C2/c SrGeO3(11-1) on R-3m Sb2Te3(0001) by ML-r²SCAN+rVV10 (remark: this method failed a lab check) → ideal work of separation (W<sub>sep</sub>) 0.3 J/m²
IrGe(011) on an AlP(110) substrate by ML-r²SCAN+rVV10 (remark: this method failed a lab check) → ideal work of separation (W<sub>sep</sub>) 1.7 J/m²
Mn<sub>2</sub>Au(001) on a hexagonal CdSe(0001)A substrate by ML-r²SCAN+rVV10 (remark: this method failed a lab check) → ideal work of separation (W<sub>sep</sub>) 1.6 J/m²
FeSe<sub>2</sub>(010) on a hexagonal BN(0001) substrate, lattice match 2 by ML-r²SCAN+rVV10 (remark: this method failed a lab check) → ideal work of separation (W<sub>sep</sub>) 0.3 J/m²
HoTl(100) on a TiC(100) substrate by ML-r²SCAN+rVV10 (remark: this method failed a lab check) → ideal work of separation (W<sub>sep</sub>) 2.9 J/m²
Ta<sub>2</sub>Si(101) on an Y<sub>2</sub>Ti<sub>2</sub>O<sub>7</sub>(100) substrate by ML-r²SCAN+rVV10 (remark: this method failed a lab check) → ideal work of separation (W<sub>sep</sub>) 1.8 J/m²
Cr<sub>2</sub>AlC(0001) on a SnO<sub>2</sub>(110) substrate by ML-r²SCAN+rVV10 (remark: this method failed a lab check) → ideal work of separation (W<sub>sep</sub>) 2.9 J/m²
Cmcm MgTi2O5(110) on F-43m ZnS(100) by ML-r²SCAN+rVV10 (remark: this method failed a lab check) → ideal work of separation (W<sub>sep</sub>) 0.8 J/m²